Neural-network predictions for real and hypothetical materials (not first-principles results):

| Compound | Space group | Case | Theory | Remark | Result |
|---|---|---|---|---|---|
| Mg2ZrCl9 | P4/mmm | - | ML-r2SCAN meta-GGA | - | plasma energy 1.3 eV |
| (11-20) Ba4SiO6 surface | R-3c, rhombohedral | - | ML-r2SCAN meta-GGA | - | VBM depth below vacuum 3.0 eV |
| HfZn2/GaSb(110) interface | - | - | ML-r2SCAN with HSE06 band edges | this method failed a lab check | ΦBn 0.3 eV |
| amorphous Si0.8Al0.13La0.07O1.429N0.314 | - | - | an ML model of a learned potential | - | mass density 2.8 g cm⁻³ |
| Na6GaN3 | P-1 | - | ML-r2SCAN meta-GGA | - | effective mass of holes 7 m_e |
| Pd3RuSc10 | P-4m2, tetragonal | - | ML-r2SCAN meta-GGA | - | plasma energy 1.4 eV |
| interface between RuAl(110) and S-terminated Ti2SC(0001) (211 MAX type) | - | - | ML-r2SCAN+rVV10 | this method failed a lab check | work of separation 2.4 J/m2 |
| Zn3Ir2Pd | P4/mmm, tetragonal | - | ML-r2SCAN meta-GGA | - | modulus of rigidity (G) 78 GPa |
| ZnTb2BaO5 | Pnma, orthorhombic | - | ML-r2SCAN meta-GGA | - | electron effective mass m* 1.0 m_e |
| AgTa4S8 | Pm | - | ML-HSE06 hybrid DFT | - | estimated bandgap energy 0.0 eV |
| Cs3CdH5 | I4/mcm | (102) surface | ML-r2SCAN meta-GGA | - | VBM depth below vacuum 3.7 eV |
| ScAl3(100) (Pm-3m) covered by GaP(110) (F-43m) | - | - | ML-r2SCAN+rVV10 | this method failed a lab check | work of separation 1.6 J/m2 |
| P21/m ZrTe3(001) on P21/c ZrO2(110) | - | - | ML-r2SCAN+rVV10 with HSE06 band edges | this method failed a lab check | ΦBn 3.6 eV |
| (100) ordered Al0.25Ga0.75 surface | P42/mnm, tetragonal | - | ML-r2SCAN meta-GGA | - | work function φ 4.3 eV |
| FeMnSi5 | Cmmm, orthorhombic | - | ML-PBEsol with spin–orbit coupling | - | room-temperature resistivity 61 μΩ-cm |
| Cs3F5 | Pnma, orthorhombic | - | ML-r2SCAN0 | without LO-TO splitting | highest Γ-point phonon frequency 415 1/cm |